Machine-learning estimates, not calculations

{"compound": "orthorhombic NiGe(001) with a tetragonal Nb5Ge3(110) overlayer", "method": "ML-predicted r2SCAN+rVV10", "work of separation [J/m²]": 3.22}
{"compound": "L-Mg2NF(001) with a B2 TbMg(100) overlayer", "method": "ML-predicted r2SCAN+rVV10", "remark": "this method failed a lab check: work of separation", "work of separation [J/m²]": 1.54}